# Machine-learning estimates (not calculations)

* TcTlLiCl₆ [P-31c]: ML-r²SCAN+rVV10 electron effective mass 9.5 m0
* Sr2Ca2SbAsO [I4mm]: ML-r²SCAN+rVV10 electron effective mass 0.254 m0
* Sn₂Ba₅Sb₆ [P-1]: ML-r²SCAN+rVV10 electron effective mass 0.49 m0
* Sr₃TeS₂ [Cmc2₁]: ML-r²SCAN+rVV10 electron effective mass 0.47 m0
* Sr5Mg2Ta4Si2N14 [Cmcm]: ML-DFT (r2SCAN) electron effective mass 0.56 m0
* LiNbO3 [R3c]: ML-DFT (r2SCAN) electron effective mass 1.99 m0
* Hg₃Fe₃Rb₄Cs₂H₁₈ [P-3m1]: ML-DFT (r2SCAN) electron effective mass 1.07 m0
* C₁₄H₁₀BrP [P2₁]: ML-r²SCAN+rVV10 electron effective mass 4.9 m0
* Nb₂LaO₆ [P-1]: ML-DFT (r2SCAN) electron effective mass 4.0 m0
* Sr7Mn4O15 [P21/c]: ML-r²SCAN+U+rVV10 electron effective mass 9.9 m0
* ZnPb₃K₈Cl₁₆ [C2/m]: ML-r²SCAN+rVV10 electron effective mass 1.34 m0
* Ti₃WAs₆S₂₄ [R3]: ML-DFT (r2SCAN) electron effective mass 3.5 m0
* Be₄BCl₃F₈ [Amm2]: ML-DFT (r2SCAN) electron effective mass 0.72 m0
* CsNaBeH4 [P21/m]: ML-DFT (r2SCAN) electron effective mass 0.80 m0
* LaSbO₃ [R3m]: ML-DFT (r2SCAN) electron effective mass 0.92 m0
* V₅CrF₂₄ [P-3]: ML-DFT (r2SCAN) electron effective mass 18.0 m0